Estimates, from a fitted model

# ML-estimated formation energy [eV/atom]; ML-estimated coefficient of linear thermal expansion [10⁻⁶/K]; ML-estimated thermal conductivity [W/(cm K)]; ML-estimated melting temperature [kelvins]; ML-estimated atomic volume [Å³ per atom]
Li3InF6 = -3.03, 26.1, 0.0277, 1085, 10.83
FeBr$_2$Cl = -0.81, 25.3, 0.0183, 554, 26.8
TlLi$_2$ = -0.25, 36.0, 0.294, 769, 19.05
LaSi$_3$ = -0.51, 12.5, 0.186, 1545, 19.57
AgY$_2$ = -0.25, 14.2, 0.093, 1222, 27.1
Sn$_2$Ag$_5$Fe$_2$In$_5$Te$_{16}$ = -0.27, 10.6, 0.0067, 886, 31.1
Pd2Au3 = -0.10, 13.0, 1.76, 1411, 15.98
Cu$_2$AlHf = -0.37, 13.3, 0.410, 1562, 14.70
Sr0.882Ca0.098Fe2.01O4 = -2.16, 8.7, 0.0406, 1694, 13.72
TaH = -0.18, 8.4, 0.470, 1682, 10.07
Cd$_{0.9}$Mn$_{0.1}$S = -0.78, 5.5, 0.0386, 1456, 24.1
GeCr$_2$Te$_4$ = -0.32, 12.4, 0.0129, 1042, 25.5
B$_2$GeO$_5$ = -2.42, 8.6, 0.093, 1175, 10.75
Mn$_3$O$_{0.0195}$N$_{1.9305}$ = -0.42, 13.5, 0.163, 1640, 10.42
MgSr$_2$N$_2$ = -0.76, 13.0, 0.0280, 1474, 19.21
Ru$_4$Cd$_9$Pr$_{11}$ = -0.34, 13.4, 0.081, 1072, 25.8
Cd$_7$Rb$_3$BCl$_{20}$ = -1.53, 26.9, 0.0057, 664, 27.7
Eu$_5$S$_7$ = -2.23, 13.8, 0.0186, 1874, 22.0
La$_2$Si$_2$Ag$_{16}$S$_{15}$ = -0.57, 16.3, 0.00248, 1160, 21.0
Sn$_7$Tb$_6$O$_{23}$ = -2.85, 7.9, 0.0299, 2206, 12.72
ScI$_3$ = -1.40, 24.7, 0.0124, 1009, 38.3
FeGd$_7$O$_{12}$ = -3.54, 9.0, 0.0294, 2285, 14.25
Bi$_3$Eu = -0.58, 18.7, 0.097, 988, 31.1
Cs4SrP6O18 = -2.65, 22.2, 0.0115, 1101, 17.55